Estimates only: a machine-learned model predicted what each named method would give, and no value below is a calculation or measurement. Some random noise has been added.

For the H_Si–Hfᵢ complex in diamond cubic Si (Fd3̄m, #227), the complex binding energy (energy cost of separating the pair) for neutral pair from neutral constituents at the ML-hybrid DFT (HSE06) level of theory is 2.6 eV.
The ML-hybrid DFT (HSE06) value of the trap binding energy (last interstitial only, all species neutral, positive if trapped) for the Ni interstitial bound to a vacant site bordered by three As in substitutional positions in diamond-cubic germanium (No. 227) is 2.65 eV.
For the dopant-decorated vacancy Te3InV in diamond cubic Si, the total binding energy (neutral cluster relative to all its separate neutral parts, positive if bound) expected from ML-hybrid DFT (HSE06) is 9.57 eV.
In this work, the E_b (positive means attraction) for neutral pair from neutral constituents for Li on Si's site next to Pt on Si's site in zinc-blende SiGe (F-43m, an ordered alloy) at the ML-hybrid DFT (HSE06) level is 0.5 eV.
Property: capture energy (drop in energy on adding one neutral interstitial to the neutral cluster); system: interstitial Co trapped by the vacancy-centred Te4V cluster in diamond cubic Si (No. 227); ML-hybrid DFT (HSE06) value: about 0.9 eV.
For interstitial O next to interstitial O in zinc-blende SiGe (F-43m, an ordered alloy), ML-hybrid DFT (HSE06) gives the binding energy of the complex (energy released on pairing) for neutral defects as 0.91 eV.
The ML-hybrid DFT (HSE06) data give the total binding energy for the Sn2Bi2V complex in α-germanium (remark: all defects neutral) as 4.3 eV.
Within ML-hybrid DFT (HSE06), the overall binding energy for a vacancy decorated with one N and one Al on adjacent substitutional sites in diamond cubic Si (remark: all defects neutral) comes to 3.8 eV.
In ML-hybrid DFT (HSE06), the association energy (energy released on pairing) for neutral defects associated with a nearest-neighbor Pd_Si–Ge_Si pair in Si is 0.1 eV.
The value we adopt for the ML-hybrid DFT (HSE06) binding energy E$_{b}$ for neutral pair from neutral constituents (> 0 is attractive) of a pair made of a gold interstitial and a substitutional gallium atom in α-germanium is about 0.77 eV.
